{"compound": "MoSi-terminated Mo3Si (001)–Sn (100) interface", "method": "ML-r²SCAN+rVV10", "remark": "this method failed a lab check", "ideal work of separation (W_sep) [J/m2]": 2.41}
{"compound": "ZrC (001)–Ta (110) interface", "method": "ML-r²SCAN+rVV10", "remark": "this method failed a lab check", "ideal work of separation (W_sep) [J/m2]": 3.46}
{"compound": "W2C (111)–Pt3Sn (111) interface", "method": "ML-r²SCAN+rVV10", "remark": "this method failed a lab check", "ideal work of separation (W_sep) [J/m2]": 3.55}
{"compound": "NaTaO3 (010)–Ir (111) interface", "method": "ML-r²SCAN+rVV10", "remark": "this method failed a lab check", "ideal work of separation (W_sep) [J/m2]": 0.68}